Values estimated by a neural network for real and hypothetical materials (not first-principles results).

When LiCs2P in P63/mmc is calculated with ML-r²SCAN+rVV10, the electron mass (in the ab plane) is 0.30 m_e.
We ran ML-r2SCAN on V2YRb3O8 in P-3m1 and found that its hole density of states mass is 10.9 m_e.
We ran ML-r²SCAN shifted to the HSE06 gap on CaZnAsH in P3m1 and found that its refractive index at 589 nm (across c) is 3.38.
We ran ML-r2SCAN on Zr2CuGa3 in P3m1 and found that its density is 7.44 g/cm³.